ML estimates (not calculations).

With ML-r2SCAN with HSE06 band edges, we obtain for ZrCr2 on SiGe(001) (remark: this method failed a lab check) an n-type SBH of 0.52 eV.
With ML-r2SCAN with HSE06 band edges, we obtain for Ge(110) with a Hf2Ni overlayer (remark: this method failed a lab check) an n-type SBH of 0.51 eV.
Calculations on VZn3 on N-terminated diamond(001) with ML-r2SCAN with HSE06 band edges (remark: this method failed a lab check) yield an n-type SBH of 3.34 eV.
Calculations on SiGe(110) with a Hf5Sn3 overlayer with ML-r2SCAN with HSE06 band edges (remark: this method failed a lab check) yield an n-type SBH of 0.59 eV.
With ML-r2SCAN with HSE06 band edges, we obtain for AlP(001) with a Ru2P overlayer (remark: this method failed a lab check) an n-type SBH of 0.66 eV.
With ML-r2SCAN with HSE06 band edges, we obtain for Si(111) with an AgZn overlayer, with segregated Bi (remark: this method failed a lab check) an n-type SBH of 0.53 eV.
Calculations on CdZnTe2(110) with a W2B overlayer with ML-r2SCAN with HSE06 band edges (remark: this method failed a lab check) yield an n-type SBH of 0.34 eV.
With ML-r2SCAN with HSE06 band edges, we obtain for c-BN(001) with a LaCu2 overlayer (remark: this method failed a lab check) an n-type SBH of 3.59 eV.
With ML-r2SCAN with HSE06 band edges, we obtain for AlGaAs2(001) with a ScNiSi overlayer (remark: this method failed a lab check) an n-type SBH of 0.72 eV.
Calculations on CaMg2 on diamond(111) with ML-r2SCAN with HSE06 band edges (remark: this method failed a lab check) yield an n-type SBH of 4.12 eV.
Calculations on GaN(000-1) with a VP4 overlayer with ML-r2SCAN with HSE06 band edges (remark: this method failed a lab check) yield an n-type SBH of 0.39 eV.
Calculations on Zr on β-Ga2O3(-201) with ML-r2SCAN with HSE06 band edges (remark: this method failed a lab check) yield an n-type SBH of -0.19 eV.
Calculations on GaAs(001) with a ScZn overlayer with ML-r2SCAN with HSE06 band edges (remark: this method failed a lab check) yield an n-type SBH of 0.33 eV.
Calculations on Si(110) with an YIn3 overlayer, with segregated F with ML-r2SCAN with HSE06 band edges (remark: this method failed a lab check) yield an n-type SBH of 0.42 eV.
With ML-r2SCAN with HSE06 band edges, we obtain for TiGa3 on ZnO(000-1) (remark: this method failed a lab check) an n-type SBH of -0.05 eV.
With ML-r2SCAN with HSE06 band edges, we obtain for Si(111) with a TiN overlayer (remark: this method failed a lab check) an n-type SBH of 0.50 eV.
With ML-r2SCAN with HSE06 band edges, we obtain for AlGaSb2(001) with a PtIn2 overlayer (remark: this method failed a lab check) an n-type SBH of 0.49 eV.
Calculations on AlN(10-10) with a NbIr3 overlayer with ML-r2SCAN with HSE06 band edges (remark: this method failed a lab check) yield an n-type SBH of 3.02 eV.
With ML-r2SCAN with HSE06 band edges, we obtain for In2AsP(001) with a PdZn overlayer (remark: this method failed a lab check) an n-type SBH of -0.01 eV.
Calculations on β-Ga2O3(010) with a LaIr2 overlayer with ML-r2SCAN with HSE06 band edges (remark: this method failed a lab check) yield an n-type SBH of 0.52 eV.
Calculations on 3C-SiC(001) with a FeB4 overlayer with ML-r2SCAN with HSE06 band edges (remark: this method failed a lab check) yield an n-type SBH of 0.45 eV.
Calculations on 3C-SiC(110) with a Zr2Pd overlayer with ML-r2SCAN with HSE06 band edges (remark: this method failed a lab check) yield an n-type SBH of 0.41 eV.
With ML-r2SCAN with HSE06 band edges, we obtain for 4H-SiC(000-1) with a Hf2Ga3 overlayer (remark: this method failed a lab check) an n-type SBH of 1.34 eV.
With ML-r2SCAN with HSE06 band edges, we obtain for BeTe(110) with a Nb3Pt overlayer (remark: this method failed a lab check) an n-type SBH of 1.66 eV.
Calculations on Mo3Ge on ZnTe(110) with ML-r2SCAN with HSE06 band edges (remark: this method failed a lab check) yield an n-type SBH of 1.10 eV.
With ML-r2SCAN with HSE06 band edges, we obtain for InP(001) with a TiIr overlayer (remark: this method failed a lab check) an n-type SBH of 0.26 eV.
With ML-r2SCAN with HSE06 band edges, we obtain for BeTe(110) with a TiPt8 overlayer (remark: this method failed a lab check) an n-type SBH of 1.82 eV.
With ML-r2SCAN with HSE06 band edges, we obtain for YPd3 on H-terminated diamond(001) (remark: this method failed a lab check) an n-type SBH of 4.07 eV.
Calculations on β-Ga2O3(001) with a BaSi6 overlayer with ML-r2SCAN with HSE06 band edges (remark: this method failed a lab check) yield an n-type SBH of -0.21 eV.
Calculations on diamond(111) with a GdSi2 overlayer with ML-r2SCAN with HSE06 band edges (remark: this method failed a lab check; 4f levels left out) yield an n-type SBH of 4.11 eV.
With ML-r2SCAN with HSE06 band edges, we obtain for GaN(0001) with a V4As3 overlayer (remark: this method failed a lab check) an n-type SBH of 0.76 eV.
Calculations on ZnSe(110) with a TiGe2 overlayer with ML-r2SCAN with HSE06 band edges (remark: this method failed a lab check) yield an n-type SBH of 0.83 eV.